Surrogate-model predictions for known or invented materials.

According to ML-DFT-r2SCAN, rhombohedral MnSr$_2$BaAsHF$_4$(01$\bar{1}$5) (space group #166) has a VBM depth below vacuum of 3.09 eV. At the ML-DFT-HSE06 level, rhombohedral TaHf$_{12}$At$_3$S$_6$O$_{18}$ (space group #148) shows an estimated bandgap energy of 1.20 eV. According to ML-DFT-r2SCAN, monoclinic Rh$_4$Si$_3$Sb (space group #6) has an estimated bandgap energy of 0.00 eV. At the ML-r2SCAN+rVV10 with HSE06 band edges level, I4/mmm VNi3(112) on Fm-3m CaTe(100) (remark: this method failed a lab check) shows an electron injection barrier of 0.45 eV. At the ML-DFT-r2SCAN level, orthorhombic Sn$_2$TiO$_6$ (space group #60) shows an ε$_{inf}$ of 4.82. At the ML-r2SCAN with HSE06's shift level, Sb-Te-Se-Zr glass (28 at.% Te, 25 at.% Se and 12 at.% Zr, balance Sb) (remark: a learned potential made the glass; this method failed a lab check) shows an estimated band gap energy by the Tauc method of 0.93 eV. According to ML-r2SCAN+rVV10, silicon gallium boron oxide glass (Ga/(Si+Ga+B) = 0.15, B/(Si+Ga+B) = 0.11) (remark: a learned potential made the glass) has a density ρ of 2.45 g cm⁻³. At the ML-DFT-r2SCAN level, rhombohedral ZnAuPdBa (space group #160) shows a plasma frequency ω$_p$ of 4.62 eV. At the ML-r2SCAN with HSE06 band edges level, a nitrogen-on-oxygen substitution in tilasite (CaMgAsO$_4$F) (remark: further charges may be stable) shows a (0/-1) level relative to the valence band maximum of 2.95 eV. At the ML-r2SCAN, quasi-harmonic to first order level, orthorhombic Sn$_2$PtBa (space group #63) shows an average linear CTE at 300 K (r2SCAN) of 14.2 ×10⁻⁶ K⁻¹. At the ML-DFT-r2SCAN level, tetragonal CoAg$_4$Sc (space group #139) shows an elastic shear modulus of 38.2 GPa. According to ML-r2SCAN+rVV10 with HSE06 band edges, the rhombohedral MgB$_9$N(0001)/trigonal Si$_3$N$_4$(10$\bar{1}$0) heterojunction has a VBO (MgB$_9$N relative to Si$_3$N$_4$) of 1.36 eV. According to ML-r2SCAN+rVV10, a neutral Te vacancy in Cu2CoSnTe2Se2 (space group C2) (Te-rich) has a ΔE$_f$ of 1.82 eV. At the ML-r2SCAN+D4 level, rhombohedral GeCl(0001) (space group #166) shows a VBM depth below vacuum of 6.17 eV. At the ML-r2SCAN+rVV10 with HSE06 band edges level, Ag(111) on Na2O(111) (antifluorite structure) shows an electron injection barrier of 2.49 eV. At the ML-r2SCAN+rVV10 level, 1L PtSe$_2$ contacted by As(0001) shows a work of separation without relaxation of 0.29 J/m2.